Surrogate-model predictions

Task: estimate the ML-estimated r2SCAN+rVV10 result for Al3Sc(111) on SiO2(110) (rutile structure) (remark: this method failed a lab check: a work of adhesion's change between two substrates).
Answer: work of separation 1.2 J m-2

Task: estimate the ML-estimated r2SCAN+rVV10 result for marcasite-type OsSb2(101) with an ε-Cu15Si4(100) overlayer (remark: this method failed a lab check: work of separation).
Answer: work of separation 2.3 J m-2

Task: estimate the ML-estimated r2SCAN+rVV10 result for a Sn(100) coating on TaN-terminated ε-TaN-type TaN(11−21) (remark: this method has passed no lab check, and failed one on pairs that react).
Answer: work of separation 2 J m-2

Task: estimate the ML-estimated r2SCAN+rVV10 result for a Zn(0001) coating on C49-type TiSi2(010) (remark: this method has passed no lab check, and failed one on pairs that react).
Answer: work of separation 1.7 J m-2